## orthorhombic Ru4Si3(010) on top of tetragonal Bi2O2Se(112)
ML-r2SCAN+rVV10 with HSE06 band edges results
remark: this method failed a lab check
Schottky barrier Φ_n: -0.49 eV